Estimates from a network trained on simulations for possibly hypothetical materials.

| compound | symmetry | functional | ion-clamped dielectric constant |
|---|---|---|---|
| BaAu2GeS4 | I222, No. 23 | ML-hybrid DFT (HSE06) | 5.82 |